Nd3AlIn3GaO12 (P2_12_12_1, no. 19) by ML-r2SCAN, quasi-harmonic to first order → mean linear thermal expansion coefficient at 300 K from r2SCAN 7.6 ×10⁻⁶ K⁻¹
K6ZnS4 (P6_3mc, no. 186) by ML-DD-RSH-CAM with spin-orbit coupling → estimated energy gap 4.43 eV
Ba2ScAlS5 (Pc, no. 7) by ML-r²SCAN → electronic contribution to the dielectric constant from r2SCAN 5.05
(011)-oriented AgScSiS4 surface (Imma, no. 74), from the bulk band edges by ML-HSE → IP 5.58 eV